Surrogate-model predictions

crystal	space group	system	functional	remark	result
ferroelectric orthorhombic HfO2	-	nearest-neighbor pair of an extra, interstitial oxygen atom and lithium replacing a hafnium atom	surrogate HSE06	shallow levels aren't counted	transition level above valence band (0/-1) 1.37 eV
diamond cubic Si	Fd-3m	extra, interstitial Mn atom next to a Na_i interstitial	ML-HSE06	shallow levels aren't counted	position of the +2/+1 level above the VBM 0.65 eV
4H-SiC	-	nearest-neighbor pair of an extra, interstitial N atom and S on the Si site	ML-HSE06	shallow levels aren't counted	0/-1 charge-state transition energy above the VBM 2.71 eV